Predictions of a model fitted to DFT for possibly hypothetical materials

When amorphous B₂₄Mo₇Si₆₉ is calculated with ML-r2SCAN meta-GGA (remark: a learned potential made the glass), the per-atom formation energy is 0.27 eV per atom.